About these data: all values are estimated by a machine-learned model of the named method and are neither calculated nor measured. Some random noise has been added.

If you need the complex binding energy (positive = bound) for neutral pair from neutral constituents for the Al–vacancy complex (Al_i–V_P) in zinc-blende GaP (F-43m, no. 216), ML-estimated HSE06 hybrid DFT gives about 3.2 eV.
ML-estimated HSE06 hybrid DFT predicts the full dissociation energy (cost of separating the cluster into a vacancy and individual dopants, all neutral) for a vacancy decorated with one Ge and two Mg on adjacent substitutional sites in diamond cubic silicon to be 4.87 eV.
Entry for the BaGe/Si(001) interface with an interstitial ruthenium atom (remark: an idealized interface): ML-estimated r2SCAN meta-GGA interface segregation energy (lowest-energy interface site minus semiconductor bulk site) = -0.7 eV.
Result for gold at an interstitial site at the Si(111) face beneath a layer of ScRu (remark: an idealized interface), ML-estimated r2SCAN meta-GGA level, segregation energy (dopant energy at the best interface site minus that inside the semiconductor): -2.5 eV.
The ML-estimated HSE06 hybrid DFT value of the E_bind (neutral defects, positive = bound) for the iron–sulfur complex (Fe_{i}–S_{i}) in rutile titanium(IV) oxide is about 1.30 eV.
The ML-estimated HSE06 hybrid DFT functional places the total vacancy-dopant binding energy for a single Zn2BeV defect in diamond-cubic Ge (Fd-3m) (remark: all defects neutral) at about 2.36 eV.
The entry for the Y_Sn–Zrᵢ complex in tetragonal SnO records the ML-estimated HSE06 hybrid DFT binding energy (positive if they attract) (between neutral defects) as 0.6 eV.
